{"compound": "Sc₂Ca₂O₅", "space_group": "P6₃/m, hexagonal", "method": "ML-r2SCAN+rVV10", "effective hole mass [m_e]": 2.08}
{"compound": "Nd(OH)2F", "space_group": "P21/m", "method": "ML-r2SCAN+rVV10", "effective hole mass [m_e]": 2.11}
{"compound": "Zn₄SeTe₃", "space_group": "R3m, rhombohedral", "method": "ML-r²SCAN", "effective hole mass [m_e]": 0.54}
{"compound": "C₃H₉Cl₂CuPO₂", "space_group": "P2₁/c, monoclinic", "method": "ML-r2SCAN+rVV10", "effective hole mass [m_e]": 14.7}